| compound | space group | method | interband part of Im ε(ω) at a photon energy of 0.75 eV |
|---|---|---|---|
| HfThFN | R3m | ML-DFT-r2SCAN | 21.4 |
| Sr2MgAg4As3 (strontium magnesium silver arsenide) | P-4m2, tetragonal | ML-DFT-r2SCAN | 12.5 |
| ZrGa3H6Rh8 | R3m, rhombohedral | ML-DFT-r2SCAN | 36.2 |
| Ca2Ag3 | R-3m | ML-DFT-r2SCAN | 42.8 |
| KBi2O6 (potassium bismuth oxide) | Fd-3m, cubic | ML-DFT-r2SCAN | 3.94 |
| La-Rh-Sn-Re compound LaRh3SnRe | Cmcm, orthorhombic | ML-DFT-r2SCAN | 41.4 |
| Sr2MnNiPt4N4 | P-4m2 | ML-DFT-r2SCAN | 25.1 |
| TaNiRhCu | I-4m2 | ML-DFT-r2SCAN | 11.4 |
| YPt2Zn | Fm-3m | ML-DFT-r2SCAN | 44.5 |
| Sr-Ni-Ga compound SrNi4Ga2 | I4/mcm, tetragonal | ML-DFT-r2SCAN | 45.0 |
| Ga-Cu-Pd compound Ga4Cu3Pd | R-3m, rhombohedral | ML-DFT-r2SCAN | 46.9 |
| Ba13Au2 | P-1 | ML-DFT-r2SCAN | 33.9 |
| La-Ir-Ga compound LaIr5Ga2 | Immm, orthorhombic | ML-DFT-r2SCAN | 61 |
| TiCrB (titanium chromium boride) | P4/nmm, tetragonal | ML-DFT-r2SCAN | 34.0 |
| Y-Cu-Pd compound Y2CuPd | Amm2, orthorhombic | ML-DFT-r2SCAN | 50.2 |
| Sr2Pd6OsTe (strontium palladium osmium telluride) | C2/m, monoclinic | ML-DFT-r2SCAN | 30.2 |
| Ca4Al6ZnGe3 | Pmm2 | ML-DFT-r2SCAN | 25.5 |
| Ni-In-Zn compound NiIn2Zn4 | Pm-3m, cubic | ML-DFT-r2SCAN | 38.1 |
| Sr5Sb4Pd3Au13 | Cmcm, orthorhombic | ML-DFT-r2SCAN | 36.2 |
| La2Rh4InP3 (lanthanum rhodium indium phosphide) | P-4m2, tetragonal | ML-DFT-r2SCAN | 34.0 |
| Ga3Se2S2 | C2/m, monoclinic | ML-DFT-r2SCAN | 7.3 |
| YPd2In5 | Pm | ML-DFT-r2SCAN | 49.6 |
| Sr4In6Ni2BMo | P6_3/mmc, hexagonal | ML-DFT-r2SCAN | 40.8 |
| Ba2Pd3Sb3 (barium palladium antimonide) | Pmmm, orthorhombic | ML-r²SCAN+rVV10 | 19.5 |